Estimates for ideal, clean interfaces

[ML-r2SCAN+rVV10] nickel monosilicide (001) [Pnma]/tantalum nitride (11-20) [P-6m2] interface: work of separation = 3.93 J/m²
[ML-r2SCAN+rVV10] ytterbium disilicide (10-11) [P6/mmm]/ScPdSb(110) [F-43m] interface (remark: this method failed a lab check: work of separation): work of separation = 1.72 J/m²
[ML-r2SCAN+rVV10] tantalum diantimonide (001) [C2/m]/nickel germanide (001) [Pnma] interface: work of separation = 2.7 J/m²
[ML-r2SCAN+rVV10] ditantalum silicide (112) [I4/mcm]/zirconium monosulfide (001) [P4/nmm] interface: work of separation = 1.92 J/m²
[ML-r2SCAN+rVV10] ditantalum silicide (101) [I4/mcm]/hafnium(10-10) [P63/mmc] interface: work of separation = 4.05 J/m²
[ML-r2SCAN+rVV10] titanium monoselenide (10-10) [P63/mmc]/FeNi(001) [P4/mmm] interface: work of separation = 2.8 J/m²
[ML-r2SCAN+rVV10] P6422 TaSi2(10-11) on P42/mnm NiF2(100) (remark: this method failed a lab check: work of separation): work of separation = 0.91 J/m²
[ML-r2SCAN+rVV10] YCo5(0001) [P6/mmm]/lanthanum oxyselenide (0001) [P-3m1] interface (remark: this method failed a lab check: work of separation): work of separation = 1.38 J/m²
[ML-r2SCAN+rVV10] pentamolybdenum trisilicide (110) [I4/mcm]/cobalt(110) [Fm-3m] interface: work of separation = 4.87 J/m²
[ML-r2SCAN+rVV10] strontium titanate (100) [Pm-3m]/hafnium triselenide (101) [P21/m] interface: work of separation = 0.47 J/m²
[ML-r2SCAN+rVV10] MgAs4(101) [P41212]/silver zinc tin sulfide (001) [I-42m] interface: work of separation = 0.79 J/m²
[ML-r2SCAN+rVV10] Pm-3m YZn(110) on C2/m CuAl(10-1): work of separation = 2.62 J/m²
[ML-r2SCAN+rVV10] hafnium digermanide (010) [Cmcm]/Sb2Te(0001) [P-3m1] interface: work of separation = 1.07 J/m²
[ML-r2SCAN+rVV10] ScNi2(100) [Fd-3m]/pentamolybdenum trisilicide (100) [I4/mcm] interface: work of separation = 4.32 J/m²
[ML-r2SCAN+rVV10] Fe(110) on CoSi(110) (FeSi structure) (remark: this method has passed no lab check, and failed one on pairs that react): work of separation = 3.6 J/m²
[ML-r2SCAN+rVV10] BaAg5(11-21) [P6/mmm]/barium triselenide (001) [P-421m] interface (remark: this method failed a lab check: work of separation): work of separation = 1.6 J/m²
[ML-r2SCAN+rVV10] gold(110) [Fm-3m]/tantalum monoboride (001) [Cmcm] interface: work of separation = 3.27 J/m²
[ML-r2SCAN+rVV10] YZn(100) [Pm-3m]/gallium arsenide (110) [F-43m] interface (remark: this method failed a lab check: work of separation): work of separation = 2.19 J/m²
[ML-r2SCAN+rVV10] HfSiS(001) [P4/nmm]/copper(I) iodide (10-10) [P63mc] interface (remark: this method failed a lab check: work of separation): work of separation = 0.37 J/m²
[ML-r2SCAN+rVV10] YPt2(110) [Fd-3m]/Nb5Te4(110) [I4/m] interface: work of separation = 1.72 J/m²
[ML-r2SCAN+rVV10] tantalum carbide (100) [Fm-3m]/Ta3Al2C(100) [P4132] interface: work of separation = 3.46 J/m²
[ML-r2SCAN+rVV10] Ag(111) on NaTaO3(120) (orthorhombic perovskite structure) (remark: this method failed a lab check: a work of adhesion's change between two substrates): work of separation = 0.51 J/m²
[ML-r2SCAN+rVV10] SmRh(111) [Pm-3m]/PdHg(111) [P4/mmm] interface: work of separation = 2.93 J/m²
[ML-r2SCAN+rVV10] Cr3C(010) [Pnma]/nickel germanide (001) [Pnma] interface: work of separation = 4.22 J/m²